These calculated values have been blurred a little, so none is exact

At the approximate HSE06 level, S in place of one C atom next to a C_i interstitial in 4H-SiC (remark: S_C–C_i(0) has rearranged away from the named sites) shows a neutral-state association energy of 3.01 eV.
At the approximate HSE06 level, Cl occupying one O site with an empty O lattice site as its nearest neighbour in α-Al2O3 (remark: the host may rearrange around Cl_O–v_O(-2); a lower state of Cl_O–v_O(-2) may be missing; the host may rearrange around Cl_O(-1)) shows a Fermi-level-dependent binding energy at the conduction band's bottom of 2.13 eV.
At the approximate HSE06 level, the Mg_Hf-Mg_Hf pair in HfZrO4 in Pc (an ordered alloy) (remark: the host may rearrange around Mg_Hf–Mg_Hf(-2); Mg_Hf–Mg_Hf(-4) can rearrange into a lower defect; Mg_Hf–Mg_Hf(-4) may not be converged) shows a transition level above valence band (-2/-4) of 2.56 eV.
At the approximate HSE06 level, silicon replacing a hafnium atom in polar orthorhombic HfO2 shows a 0/-1 thermodynamic level below the CBM of 0.96 eV.
At the approximate HSE06 level, a complex of the N interstitial and a single B atom replacing Al at nearest-neighbour separation in w-AlN shows a pair binding energy (B_Al(0) + N_i(+1) → B_Al–N_i(+1)) of 0.9 eV.
At the approximate HSE06 level, the nearest-neighbour pair of substitutional Ge on the Ga site and substitutional Li on the Ga site in wurtzite GaN in P63mc shows a complex binding energy with E_F at the conduction band's bottom of 0.86 eV.
At the approximate HSE06 level, Al substituting for Ga next to substitutional N on the O sublattice in beta-Ga2O3 (remark: Al_Ga–N_O(+5) may not be converged; the host may rearrange around Al_Ga–N_O(+5)) shows a binding energy (positive if they attract) (Al_Ga(0) + N_O(+4) + h⁺ → Al_Ga–N_O(+5)) of 0.51 eV.
According to approximate HSE06, the Au_Si-Se_Si pair in diamond cubic Si in Fd-3m has an energy lowering upon pairing, Au_Si(-1) + Se_Si(+1) → Au_Si–Se_Si(0) of 1.6 eV.